Machine-learning estimates, not calculations

With ML-predicted HSE06 hybrid DFT, we obtain for a F–La defect pair (F_Sb–La_Ga) in GaSb (remark: shallow levels aren't counted) a (2−/0) CTL above the VBM of 0.64 eV.
Calculations on a Ga–Sc defect pair (Ga_O–Sc_Zr) in monoclinic ZrO2 in P2_1/c with estimated HSE06 hybrid DFT (remark: shallow levels aren't counted) yield a (1−/0) CTL above the VBM of 3.26 eV.
With ML-estimated HSE06 hybrid DFT, we obtain for a P–Sc defect pair (P_S–Sc_W) in 2H-WS2 in P6_3/mmc (remark: shallow levels aren't counted) a (2−/1−) CTL above the VBM of 0.77 eV.
Calculations on Li on Al's site next to a vacancy of Al in α-Al2O3 in R-3c with estimated HSE06 hybrid DFT (remark: shallow levels aren't counted) yield a (0/1+) CTL above the VBM of 1.07 eV.
Calculations on an I–vacancy defect pair (I_N–V_Al) in AlN with ML-estimated HSE06 hybrid DFT (remark: shallow levels aren't counted) yield a (2−/1−) CTL above the VBM of 5.18 eV.
Calculations on a H interstitial adjacent to a vanadium interstitial in Si with ML-predicted HSE06 hybrid DFT (remark: shallow levels aren't counted) yield a (0/1+) CTL above the VBM of 0.65 eV.
Calculations on a Te–C defect pair (Te_O–C_i) in anatase (TiO2) with ML-predicted HSE06 hybrid DFT (remark: shallow levels aren't counted) yield a (6+/8+) CTL above the VBM of 1.19 eV.
Calculations on a Ba–Sr defect pair (Ba_Hf–Sr_Hf) in m-HfO2 with ML-predicted HSE06 hybrid DFT (remark: shallow levels aren't counted) yield a (4−/2−) CTL above the VBM of 2.27 eV.
Calculations on a N–Ti defect pair (N_P–Ti_Ga) in GaP with surrogate HSE06 hybrid DFT (remark: shallow levels aren't counted) yield a (0/1+) CTL above the VBM of 0.75 eV.
With estimated HSE06 hybrid DFT, we obtain for a P–W defect pair (P_O–W_Sr) in antiferrodistortive TiSrO3 (remark: shallow levels aren't counted) a (5+/7+) CTL above the VBM of 1.63 eV.
Calculations on an I–Sr defect pair (I_O–Sr_Hf) in ordered Hf0.5Zr0.5O2 in Pc (ordered alloy) with ML-HSE06 hybrid DFT (remark: shallow levels aren't counted) yield a (1−/1+) CTL above the VBM of 1.58 eV.
With surrogate HSE06 hybrid DFT, we obtain for a Mg–Mg defect pair (Mg_Hf–Mg_Hf) in zircon-type HfSiO4 (remark: shallow levels aren't counted) a (2−/1−) CTL above the VBM of 1.34 eV.
With estimated HSE06 hybrid DFT, we obtain for a Ta–Zr defect pair (Ta_Mo–Zr_Mo) in 2H-MoS2 (remark: shallow levels aren't counted) a (3−/2−) CTL above the VBM of 0.6 eV.
With ML-HSE06 hybrid DFT, we obtain for a Mg–K defect pair (Mg_Ge–K_i) in α-quartz GeO2 in P3_121 (remark: shallow levels aren't counted) a (1−/0) CTL above the VBM of 2.26 eV.
With ML-predicted HSE06 hybrid DFT, we obtain for K on Si's site next to interstitial O in α-quartz SiO2 in P3221 (remark: shallow levels aren't counted) a (1+/2+) CTL above the VBM of 0.68 eV.
Calculations on a N–Na defect pair (N_C–Na_i) in 3C-SiC with ML-HSE06 hybrid DFT (remark: shallow levels aren't counted) yield a (0/2+) CTL above the VBM of 2.05 eV.
With surrogate HSE06 hybrid DFT, we obtain for a F–N defect pair (F_i–N_i) in bixbyite In2O3 (remark: shallow levels aren't counted) a (0/1+) CTL above the VBM of 1.68 eV.
With ML-HSE06 hybrid DFT, we obtain for a Ca–Si defect pair (Ca_Zn–Si_O) in ZnO (remark: shallow levels aren't counted) a (0/1+) CTL above the VBM of 1.39 eV.
With ML-predicted HSE06 hybrid DFT, we obtain for an I–Sn defect pair (I_Ge–Sn_Si) in zinc-blende Si0.5Ge0.5 (ordered alloy) (remark: shallow levels aren't counted) a (2+/3+) CTL above the VBM of 0.38 eV.
With estimated HSE06 hybrid DFT, we obtain for a Hf–Cl defect pair (Hf_Ga–Cl_i) in GaN (remark: shallow levels aren't counted) a (0/1+) CTL above the VBM of 2.05 eV.
Calculations on a Sb–Si defect pair (Sb_Ga–Si_Ga) in monoclinic Ga2O3 with ML-HSE06 hybrid DFT (remark: shallow levels aren't counted) yield a (1+/3+) CTL above the VBM of 3.05 eV.
With ML-HSE06 hybrid DFT, we obtain for a F–vacancy defect pair (F_S–V_Zn) in zinc-blende ZnS (remark: shallow levels aren't counted) a (1−/1+) CTL above the VBM of 0.58 eV.
With ML-estimated HSE06 hybrid DFT, we obtain for Al on W's site next to Cl on Se's site in 2H-WSe2 in P63/mmc (remark: shallow levels aren't counted) a (1−/0) CTL above the VBM of 0.12 eV.
With ML-HSE06 hybrid DFT, we obtain for a Pd–Fe defect pair (Pd_C–Fe_i) in C in Fd-3m (remark: shallow levels aren't counted) a (2−/1−) CTL above the VBM of 5.19 eV.
With ML-estimated HSE06 hybrid DFT, we obtain for a Be–Sn defect pair (Be_Si–Sn_Si) in sinoite (Si2N2O) (remark: shallow levels aren't counted) a (4−/2−) CTL above the VBM of 5.84 eV.
With estimated HSE06 hybrid DFT, we obtain for a B–O defect pair (B_La–O_i) in hexagonal La2O3 (remark: shallow levels aren't counted) a (4−/2−) CTL above the VBM of 4.89 eV.
With surrogate HSE06 hybrid DFT, we obtain for a Be–Co defect pair (Be_Ca–Co_i) in fluorite CaF2 (remark: shallow levels aren't counted) a (0/1+) CTL above the VBM of 6.92 eV.
Calculations on a Cl–Te defect pair (Cl_O–Te_O) in cassiterite (SnO2) with ML-HSE06 hybrid DFT (remark: shallow levels aren't counted) yield a (1+/3+) CTL above the VBM of 0.96 eV.
Calculations on a N–P defect pair (N_O–P_Sn) in romarchite (SnO) with ML-HSE06 hybrid DFT (remark: shallow levels aren't counted) yield a (0/2+) CTL above the VBM of 0.09 eV.
With ML-estimated HSE06 hybrid DFT, we obtain for a Mg–Na defect pair (Mg_Ga–Na_Ga) in ZnGaInO4 in P2/m (ordered alloy) (remark: shallow levels aren't counted) a (2−/1−) CTL above the VBM of 1.17 eV.
With ML-predicted HSE06 hybrid DFT, we obtain for a Ge–Ta defect pair (Ge_In–Ta_In) in InP (remark: shallow levels aren't counted) a (2+/3+) CTL above the VBM of 0.7 eV.
Calculations on a F–vacancy defect pair (F_N–V_B) in h-BN in P6_3/mmc with ML-estimated HSE06 hybrid DFT (remark: shallow levels aren't counted) yield a (1−/0) CTL above the VBM of 2.53 eV.